Calculated results with some random noise added

## beta-Ga2O3 in C2/m, Fe on Ga's site
approximate DFT-HSE06 results
acceptor level (1-/0) above E_v: 3.56 eV